Predictions of a model fitted to DFT for real and hypothetical materials:

amorphous Te0.61Se0.21Ge0.14Sb0.04 by ML-r²SCAN+D3 (remark: a learned potential made the glass) => formation energy 0.02 eV/atom